A fitted model's guesses for materials that may not exist

Formula, Symmetry, Case, Functional, Surface energy per unit area [J m⁻²]
LiMg₆YO₈, P4/mmm, (2 0 1) facet, ML-r²SCAN, 1.17
VO2, Pmc21, (011) surface, ML-r²SCAN, 0.68
Al2TiO5, P2/m, (11-1) surface, ML-r²SCAN, 1.08
TlSbS₂ (thallium antimony sulfide), C2/c, (1 1 0) facet, ML-r²SCAN, 0.14
CaVO₃, Pnma, (1 0 0) facet, ML-r²SCAN, 1.10
Ni6Te2AsPb3Se6, I4122, (001) surface, ML-r2SCAN+rVV10, 0.49
CaCd₂P₂, P3̄m1, (101̄1) facet, ML-r²SCAN, 0.52
Cu₃Ga₃Bi₄Se₂, C2, (2 1 0) facet, ML-r2SCAN+rVV10, 0.54
Hf3Zr2Si4, P41212, (111) surface, ML-r²SCAN, 2.18
Pr₃InN, Pm3̄m, (2 1 1) facet, ML-r²SCAN, 1.19
V2MgB8, C2/m, (001) surface, ML-r²SCAN, 1.78
Fe₂(OH)₃Cl (ferrous hydroxychloride), C2/m, (2 0 1̄) facet, ML-r2SCAN+U, 0.31
Li₄Zn₂₅, I4̄3m, (2 1 1) facet, ML-r²SCAN, 0.99
K₅Si₂AuO₈, P4̄3n, (1 1 0) facet, ML-r²SCAN, 0.47
Pd₁₅PtZn₄, P4/mmm, (1 1 1) facet, ML-r²SCAN, 1.60
Sr₉Ca₃I₄Br₂₀, Cmmm, (0 1 0) facet, ML-r2SCAN+rVV10, 0.25